Estimated by a model fitted to DFT

We ran estimated r2SCAN+rVV10 on Cu2GeTe3(010) grown on Ca4As2O(101) (remark: this method failed a lab check: work of separation) and found that its work of interfacial separation is 0.89 J m-2.

When P-3m1 CaMg2As2(10-11) on R-3m Cs2O(10-14) is calculated with estimated r2SCAN+rVV10, the work of interfacial separation is 1.15 J m-2.

When Mg2NF(001) grown on Ca3PN(100) is calculated with estimated r2SCAN+rVV10, the work of interfacial separation is 0.82 J m-2.

When Hf(0001) deposited on zircon-type HfSiO4(101) is calculated with estimated r2SCAN+rVV10 (remark: this method failed a lab check: a work of adhesion's change between two substrates), the work of separation (WoS) is 1.97 J m-2.